# ML estimates for possibly hypothetical materials (not simulated directly)

LiPrO2 in P21/c was studied in ML-r²SCAN, where its reflectivity below the band gap equals 0.115.
LiHoMo2O8 in P2/c (at 300 K) was studied in ML-r²SCAN, where its lattice contribution to the thermal conductivity with 100 nm grains equals 1.38 W/m-K.